Estimated by a model fitted to DFT

At the ML-estimated r²SCAN+rVV10 level, a FeB-type ZrGe (001)/bcc Ra (110) stack shows a work of separation per unit area of 1.3 J/m^2. According to ML-estimated r²SCAN+rVV10, a cubic Ca (111)/bcc K (111) stack has a work of separation per unit area of 0.5 J/m^2. At the ML-estimated r²SCAN+rVV10 level, a cubic MgS (100)/orthorhombic Cd2GeAs4 (001) stack shows a work of separation per unit area of 0.4 J/m^2. At the ML-estimated r²SCAN+rVV10 level, a cubic BaMoO3 (110)/orthorhombic Pd2B (101) stack shows a work of separation per unit area of 1.1 J/m^2. According to ML-estimated r²SCAN+rVV10, a face-centered cubic Ag (110)/orthorhombic HfSi (210) stack has a work of separation per unit area of 2 J/m^2. At the ML-estimated r²SCAN+rVV10 level, an orthorhombic V3B4 (110)/tetragonal Co2B (101) stack shows a work of separation per unit area of 4.3 J/m^2. According to ML-estimated r²SCAN+rVV10, P63/mmc Zr(10-11) on Fdd2 Ba3P4(110) (remark: this method failed a lab check: work of separation) has a work of separation per unit area of 2.1 J/m^2. At the ML-estimated r²SCAN+rVV10 level, a L12 VIr3 (100)/CdSb-type ZnAs (010) stack (remark: this method failed a lab check: work of separation) shows a work of separation per unit area of 3 J/m^2.